Estimated by a model fitted to DFT

## InGaP$_{2}$(100) [zincblende (110)] covered by scandium digermanide (021)
surrogate r2SCAN+rVV10 results
remark: this method failed a lab check: work of separation
separation work: 1.47 J/m2

## chromium(110) in contact with CuAl2-structured ditungsten boride (101)
surrogate r2SCAN+rVV10 results
remark: this method has passed no lab check, and failed one on pairs that react
ideal work of separation (W$_{sep}$): 4.59 J/m2

## strontium pyroniobate (010) covered by YZn(110)
surrogate r2SCAN+rVV10 results
remark: this method failed a lab check: work of separation
separation work: 1.68 J/m2

## Imm2 Cu2SnTe3(010) on P-3m1 Ti2O(10-10)
surrogate r2SCAN+rVV10 results
separation work: 2.61 J/m2

## body-centered cubic tungsten(111) covered by TiIr$_{3}$(110)
surrogate r2SCAN+rVV10 results
separation work: 6.52 J/m2

## potassium magnesium fluoride (100) covered by sodium pentasulfide (110)
surrogate r2SCAN+rVV10 results
separation work: 0.36 J/m2

## Y$_{5}$Si$_{3}$(0001) covered by Zr$_{3}$Al$_{3}$C$_{5}$(0001)
surrogate r2SCAN+rVV10 results
separation work: 2.47 J/m2

## YPt$_{3}$(111) covered by LuMg(111)
surrogate r2SCAN+rVV10 results
separation work: 3.84 J/m2

## strontium hafnate (101) covered by nickel oxide (100)
surrogate r2SCAN+rVV10 results
separation work: 2.28 J/m2

## Pm-3m FeRh(100) on I4/mcm Mo5Ge3(110)
surrogate r2SCAN+rVV10 results
separation work: 4.15 J/m2

## iridium(110) covered by cadmium(10$\bar{1}$0)
surrogate r2SCAN+rVV10 results
separation work: 3.45 J/m2

## boron arsenide (100) covered by silver indium telluride (001)
surrogate r2SCAN+rVV10 results
separation work: 1.35 J/m2